Machine-learning estimates (not simulated directly):

Q: What does ML-r2SCAN+rVV10 give for MnNbPdSe4 (Cm)?
A: The ΔEf is -0.73 eV atom⁻¹.

Q: What does ML-r2SCAN give for triclinic Ag4Ge6Ir8Pt9 (No. 2)?
A: The ΔEf is -0.18 eV atom⁻¹.

Task: estimate the ML-r2SCAN result for tetragonal Ca2SeF2 (No. 139).
Answer: ΔEf -3.43 eV atom⁻¹

Q: What does ML-r2SCAN give for orthorhombic PbYCuSeS2 (No. 63)?
A: The ΔEf is -1.26 eV atom⁻¹.

Task: estimate the ML-r2SCAN+rVV10 result for K2MgGeO4 (Pca21).
Answer: ΔEf -2.27 eV atom⁻¹

Task: estimate the ML-r2SCAN+rVV10 result for LiMgBr3 (Pc).
Answer: ΔEf -1.70 eV atom⁻¹

Q: What does ML-HSE06 give for Cu2PdPtS4 (P2/m)?
A: The ΔEf is -0.38 eV atom⁻¹.

Q: What does ML-r2SCAN give for monoclinic CaGdCuSeBi2 (No. 8)?
A: The ΔEf is -1.00 eV atom⁻¹.

Task: estimate the ML-r2SCAN result for tetragonal Ru2MoIn (No. 123).
Answer: ΔEf 0.00 eV atom⁻¹

Q: What does ML-r2SCAN give for orthorhombic Zr4Co3Pt (No. 25)?
A: The ΔEf is -0.43 eV atom⁻¹.

Q: What does ML-r2SCAN give for cubic Rh2Zn3Ga4 (No. 217)?
A: The ΔEf is -0.35 eV atom⁻¹.

Q: What does ML-r2SCAN give for hexagonal ordered La2In2.25Ga0.75Pt (No. 194)?
A: The ΔEf is -0.89 eV atom⁻¹.

Task: estimate the ML-r2SCAN result for tetragonal Al2ZnAu8 (No. 123).
Answer: ΔEf -0.20 eV atom⁻¹

Task: estimate the ML-r2SCAN result for Nb6Al3In7Ge3 (P-3m1).
Answer: ΔEf -0.20 eV atom⁻¹

Task: estimate the ML-r2SCAN result for orthorhombic Nb2Co2Ga (No. 71).
Answer: ΔEf -0.18 eV atom⁻¹

Task: estimate the ML-r2SCAN result for orthorhombic Nb4Mn3Ti (No. 47).
Answer: ΔEf 0.03 eV atom⁻¹